crystal & space group & theory & ρλ [×10⁻¹⁶ Ω m²] \\
\hline
Ru₅NiGa₆ & Immm & ML-r2SCAN & 10.9 \\
LaRhCuAl₂ & P4/nmm & ML-r2SCAN & 15.9 \\
Y₂AgGe₂Si & Fmmm & ML-r2SCAN & 24.8 \\
Sn2PdP & I-4 & ML-r2SCAN & 26.1 \\
Ni₃PtSn₂ & P4/mmm & ML-r2SCAN & 12.8 \\
HfZn₄Ta & C2/m & ML-r2SCAN & 15.6 \\
Mn2CrFe2Co4Pd27 & P4/mmm & ML-r2SCAN & 11.4 \\
Ba₂Ca₂Ag₃Ge₆Au₂ & I4̄m2 & ML-r2SCAN & 25.7 \\